Machine-learning estimates, not calculations

monoclinic HfO2, extra Cu atom between lattice sites adjacent to one Nb atom in place of a host Hf atom | estimated HSE06 | binding energy with pair and constituents neutral: 1.23 eV
4H-SiC [P63mc], Bi on C's site next to Cl on Si's site | ML-predicted HSE06 (remark: shallow levels aren't counted) | transition level above valence band (+3/+2): 0.42 eV